Values estimated by a neural network for possibly hypothetical materials.

formula, symmetry, case, theory, remark, result
TiCu6Se6, Pnma, -, ML-r2SCAN meta-GGA, -, estimated electronic band gap 0.1 eV
Ba3 S4 Sb1 (110), Pmn2₁, from the bulk band edges, ML-HSE06 hybrid DFT, -, valence band maximum below the vacuum level 3.6 eV
RbVN2, Fd-3m, (111) surface, ML-r2SCAN meta-GGA, -, valence band maximum below the vacuum level 2.7 eV
Ca5 F1 O12 V3, P6₃/m, fluorine antisite on the oxygen site (F_{O}), ML-r2SCAN with HSE06 band edges, further charges may be stable, E(+/0) - E_VBM 3.6 eV
MgMnGeTe3, P-1, "neutral Te vacancy, Te-rich", ML-r2SCAN+rVV10, -, defect formation enthalpy ΔH_f 2.4 eV
amorphous Si64Al31La5 oxide, -, -, ML-r2SCAN meta-GGA, a learned potential made the glass, ε(0) 5.7
Ge1 Mg1 O3, Pnma, strontium substitutional on germanium (Sr_{Ge}), ML-HSE06 hybrid DFT, further charges may be stable, E(+/0) - E_VBM 0.8 eV
As8 Cu1 Pt3, R3̄, -, ML-GGA-PBEsol, -, estimated electronic band gap 0.0 eV
Pm3̄m CuAu₃(100)/Fm3̄m SrO(100) interface, -, -, ML-r2SCAN+rVV10, this method failed a lab check, work of separation 1.1 J/m²
Bi2 Mg1 Rb2 Yb1, C2/c, nickel in an interstitial position (Niᵢ), "an ML model of the study of a defect (r2SCAN, against HSE06's band edges)", further charges may be stable, "defect formation energy (DFE) with E_F at the center of the band gap, under defect-favoring growth conditions 1.4 eV"
Co1 Mn2 Pd1, P4/mmm, -, ML-GGA-PBEsol, -, estimated electronic band gap 0.0 eV
amorphous indium-selenium (30 at.% In and 70 at.% Se), -, -, ML-r2SCAN+rVV10, a learned potential made the glass, Young's modulus E 27 GPa
Mg3Bi4SbPd3, Cmce, -, ML-r2SCAN+rVV10, -, rigidity modulus 19 GPa
Mg2 O3 Zn1, Cmc2₁, carbon substitutional on oxygen (C_{O}), ML-r2SCAN with HSE06 band edges, further charges may be stable, E(+/0) - E_VBM 2.0 eV
Fe1 Se1 Si1, P2₁3, "neutral selenium monovacancy (V_{Se}), Se-rich", ML-r2SCAN meta-GGA, -, defect formation enthalpy ΔH_f 2.9 eV
amorphous Fe49B18Co25Ta8, -, -, ML-r2SCAN meta-GGA, a learned potential made the glass, ΔE_f 0.0 eV/atom
Fm-3m Rh2P(111) on F-43m HfPdSn(100), -, -, ML-r2SCAN+rVV10, this method failed a lab check, work of separation 2.8 J/m²
a-Sb₀.₄₁Se₀.₂₉Si₀.₂₃Ga₀.₀₇, -, -, ML-HSE06 hybrid DFT, a learned potential made the glass, estimated energy gap excluding band tails 1.5 eV
ScSbSe3, P21/m, Te on Sb's site, ML-r2SCAN+rVV10 with HSE06 band edges, further charges may be stable, E(+/0) - E_VBM 0.3 eV
C2 Y1 Zn1 (100), Amm2, -, ML-r2SCAN meta-GGA, -, work function Φ 3.2 eV
Cs3 Pt4, P3̄c1, -, ML-r2SCAN meta-GGA, -, estimated electronic band gap 0.0 eV
LiTi5Se10, P-1, (110) surface, ML-r2SCAN+rVV10, -, work function Φ 5.1 eV
a-S₀.₅₁Si₀.₂₃Te₀.₂Hf₀.₀₆, -, -, ML-r2SCAN+rVV10, a learned potential made the glass, ΔE_f -0.6 eV/atom
O4 Ti1 Zn2, Imma, fluorine in an interstitial position (Fᵢ), "an ML model of the study of a defect (r2SCAN, against HSE06's band edges)", further charges may be stable, "defect formation energy (DFE) with E_F at the center of the band gap, under defect-favoring growth conditions 2.2 eV"
Au1 Cu1 Zr1, P6̄2m, -, ML-r2SCAN meta-GGA, -, free-carrier plasma frequency 3.1 eV
amorphous Ga0.6Ti0.4O1.7 on monolayer WSe2, -, -, ML-r2SCAN with hybrid band edges, a learned potential made the glass; this method failed a lab check, electron tunneling barrier 0.2 eV
interface between Ni and α-Ga₂O₃(0001), -, -, ML-r2SCAN meta-GGA, -, interface energy 2.0 J/m²
NbRh on GaN(10-10), -, -, ML-r2SCAN with HSE06 band edges, this method failed a lab check, E_c − E_F at the interface 0.8 eV
I4̄2m Zr₃GeO₈(101)/Fd3̄m Ni(110) interface, -, -, ML-r2SCAN+rVV10 with HSE06 band edges, -, E_v(Zr₃GeO₈) - E_v(Ni) -2.2 eV
a-SiZrHfOx (Si:Zr:Hf = 40:34:26), -, -, ML-r2SCAN meta-GGA, a learned potential made the glass, ε(0) 12
H1 K2 Sb1, Pnma, -, ML-r2SCAN+rVV10, -, effective hole mass 1.9 m0
Al1 Be1 Li1 Mg3 Te7 Zn1, R3m, -, ML-r2SCAN+rVV10, -, rigidity modulus 16 GPa